Mn2 O8 Ti3 (#12) | ML-r2SCAN | B$_{0}$: 144 GPa
Cs4TaIn5P8 (I222) | ML-HSE06 | estimated VBM–CBM gap: 1.9 eV
B3 Hf14 Pd23 Pt7 (#111) | ML-r2SCAN | shear modulus: 68 GPa
TaSn2 on c-BN(001) | ML-r2SCAN with HSE06 band edges (remark: this method failed a lab check) | electron Schottky barrier: 3.0 eV
As2 K1 Mg4 P1 (#123) | ML-r2SCAN+rVV10 | shear modulus: 22 GPa
As2 S1 Sc5 (#62) | ML-r2SCAN | plasma frequency: 1.7 eV
amorphous Nb81Ga19 oxide | ML-r2SCAN+rVV10 (remark: a learned potential made the glass) | density (d): 4.2 g/cm³
Ga1 La5 Ni1 (#15) | ML-r2SCAN | formation enthalpy: -0.3 eV atom⁻¹
Ag1 Na4 (112) surface (#88) | ML-r2SCAN | vacuum work function: 2.7 eV
Co7 Tc6 (#166) | ML-PBEsol | B$_{0}$: 305 GPa
ZnTe (110) grown on LaCuOS (101) | ML-r2SCAN+rVV10 (remark: this method failed a lab check) | work per unit area to separate the interface into two free surfaces: 0.5 J/m²
Os (0001)–IrO$_{2}$ (110) (rutile structure) interface | ML-r2SCAN+rVV10 (remark: this method failed a lab check) | reversible work per unit area to separate the interface into two free surfaces: 2.8 J/m²